Calculated results with some random noise added

Within approximate r2SCAN, In_Si–V_Si pair in charge state -1 in Si (diamond-cubic) (remark: In r2SCAN, at the lowest form, the triplet lies only +0.02 eV from the closed shell before it relaxes, and it has a path only in the smaller cell) is found to have a migration energy (in all three dimensions) of 2.28 eV.
Within approximate HSE06, Ca on interstitial sites carrying total charge +2 in diamond (unpaired electrons: 2) (remark: In r2SCAN a form with the displaced host atom further from the guest, or the host further rearranged, lies up to 0.6 eV below the lowest compact form; If the spin changes on the way, to 0 unpaired electrons, the barrier in r2SCAN could be as low as 2.29 eV, or lower if opposite spins part; If the spin changes on the way, to 0 unpaired electrons, the barrier in HSE06 could be as low as 2.50 eV, or lower if opposite spins part) is found to have an energy barrier for diffusion (excluding formation) (in all three dimensions) of 2.5 eV.
Hf migration by the interstitial mechanism in ZrSiO4 in I41/amd (zircon-type, charge +4) was studied in approximate r2SCAN, where its activation energy for migration (along [0 0 1]) equals 1.38 eV.
Within approximate r2SCAN, Au_int carrying total charge -1 in zinc-blende AlAs is found to have an energy barrier for diffusion (excluding formation) (in all three dimensions) of 0.3 eV.